A fitted model's guesses for materials that may not exist (not first-principles results):

We ran ML-DFT-r2SCAN on a (010)-oriented BaSnOS surface [#57] and found that its surface energy is 0.3 J/m^2.

When the (021) surface of La5Rh2Ga4 [Pbam] is calculated with ML-DFT-r2SCAN, the surface energy is 1.0 J/m^2.